Machine-learning estimates, not calculations

estimated HSE06 hybrid DFT gives a complex of the Cr interstitial and a Sc-for-Hf substitution in monoclinic HfO2 a binding energy (positive if they attract) (Sc_Hf(-1) + Cr_i(+2) → Sc_Hf–Cr_i(+1)) of 0.86 eV.